| compound | symmetry | system | theory | result |
|---|---|---|---|---|
| B7O3N5 | #187 | temperature: 300 | ML-DFT-r2SCAN | isotope-pure κ_ph at T = 300 K, averaged over directions (BTE, r2SCAN) 89 W/m·K |
| Na2HfP2 | #164 | - | ML-DFT-r2SCAN | isotope-pure κ_ph at T = 300 K, averaged over directions (BTE, r2SCAN) 3 W/m·K |
| GaNaSe3 | #162 | calculated at 300 K | ML-r2SCAN+rVV10 | phonon thermal conductivity of the isotopically pure crystal 1.1 W/m·K |
| W3MoSe4O4 | #187 | calculated at 300 K | ML-r2SCAN+rVV10 | phonon thermal conductivity of the isotopically pure crystal 70 W/m·K |
| Si18As12Os3Pd | #15 | temperature: 300 | ML-DFT-r2SCAN | isotope-pure κ_ph at T = 300 K, averaged over directions (BTE, r2SCAN) 10 W/m·K |
| C18H13NO2 | #2 | - | ML-r2SCAN+rVV10 | isotope-pure κ_ph at T = 300 K, averaged over directions (BTE, r2SCAN) 1.7 W/m·K |
| RaAg2GeSe4 | #121 | - | ML-DFT-r2SCAN | isotope-pure κ_ph at T = 300 K, averaged over directions (BTE, r2SCAN) 0.6 W/m·K |
| K7Rb3Si2Bi2As4 | #2 | calculated at 300 K | ML-DFT-r2SCAN | phonon thermal conductivity of the isotopically pure crystal 0.3 W/m·K |